SrY3CoTi3O12 (P1, triclinic) by ML-DFT (r2SCAN) -> crystal binding energy relative to isolated atoms 6.71 eV per atom
Si17H13F4NOTe (P-1, triclinic) by ML-r2SCAN+rVV10 -> crystal binding energy relative to isolated atoms 3.94 eV per atom
RaLu3CO3 (P4mm, tetragonal) by ML-DFT (r2SCAN) -> crystal binding energy relative to isolated atoms 6.34 eV per atom
Na7S2(PS4) (P21, monoclinic) by ML-DFT (r2SCAN) -> crystal binding energy relative to isolated atoms 3.15 eV per atom
AgMn(SeO4)2 (C2/m, monoclinic) by ML-DFT (r2SCAN) -> crystal binding energy relative to isolated atoms 3.70 eV per atom
CaIn6Bi2 (C2/m, monoclinic) by ML-r2SCAN+rVV10 -> crystal binding energy relative to isolated atoms 2.74 eV per atom
MnFe5Cr2 (I4/mmm, tetragonal) by ML-DFT (r2SCAN) -> crystal binding energy relative to isolated atoms 4.02 eV per atom
TaOF3 (P42/mnm, tetragonal) by ML-DFT (r2SCAN) -> crystal binding energy relative to isolated atoms 6.13 eV per atom
CuSn2O3 (I4/mmm, tetragonal) by ML-r2SCAN+rVV10 -> crystal binding energy relative to isolated atoms 4.45 eV per atom
La4AgBi8 (Pmm2) by ML-r2SCAN+rVV10 -> crystal binding energy relative to isolated atoms 3.89 eV per atom
ZnMoB2 (Pmc21, orthorhombic) by ML-DFT (r2SCAN) -> crystal binding energy relative to isolated atoms 5.12 eV per atom
RuFe5 (F-43m) by ML-DFT (r2SCAN) -> crystal binding energy relative to isolated atoms 4.84 eV per atom
Ba2Rh3Bi4 (Fmmm, orthorhombic) by ML-r2SCAN+rVV10 -> crystal binding energy relative to isolated atoms 4.10 eV per atom
V4SSnC2 (P-6m2, hexagonal) by ML-DFT (r2SCAN) -> crystal binding energy relative to isolated atoms 5.65 eV per atom
NiBi3O6 (Cmc21, orthorhombic) by ML-DFT (r2SCAN) -> crystal binding energy relative to isolated atoms 3.93 eV per atom
Pd5CaSe2 (I4/mmm, tetragonal) by ML-r2SCAN+rVV10 -> crystal binding energy relative to isolated atoms 4.24 eV per atom
CaCo2ZnSi2 (P-3m1) by ML-DFT (r2SCAN) -> crystal binding energy relative to isolated atoms 4.09 eV per atom
Ba3GeSe5 (P21/m, monoclinic) by ML-DFT (r2SCAN) -> crystal binding energy relative to isolated atoms 4.31 eV per atom
Zr5CuGa4 (P4/mmm, tetragonal) by ML-DFT (r2SCAN) -> crystal binding energy relative to isolated atoms 4.88 eV per atom
W2O5F2 (Fmm2, orthorhombic) by ML-DFT (r2SCAN) -> crystal binding energy relative to isolated atoms 6.06 eV per atom
Be2NH (Fd-3m) by ML-DFT (r2SCAN) -> crystal binding energy relative to isolated atoms 4.25 eV per atom
Ba3YBi2P2Ir (Cm, monoclinic) by ML-DFT (r2SCAN) -> crystal binding energy relative to isolated atoms 4.26 eV per atom
Co2Pt5In4Sb4 (R-3m, rhombohedral) by ML-r2SCAN+rVV10 -> crystal binding energy relative to isolated atoms 4.51 eV per atom
Sr2CaPt7Si2 (R-3m) by ML-DFT (r2SCAN) -> crystal binding energy relative to isolated atoms 5.55 eV per atom